Machine-learning estimates, not calculations

monoclinic ZnV$_{2}$O$_{6}$(001) covered by monoclinic Te$_{2}$O$_{5}$(001)
functional: ML-r²SCAN+rVV10
work of separation: 0.83 J/m²

P42/n Zr3Si(100) on Pnma IrGe(011)
functional: ML-r²SCAN+rVV10
work of separation: 4.14 J/m²

cubic Cs$_{2}$GeF$_{6}$(111) covered by SiC(111)B [F$\bar{4}$3m]
functional: ML-r²SCAN+rVV10
work of separation: 0.81 J/m²

orthorhombic NiSi(001) covered by hexagonal WC(11$\bar{2}$0)
functional: ML-r²SCAN+rVV10
work of separation: 4.59 J/m²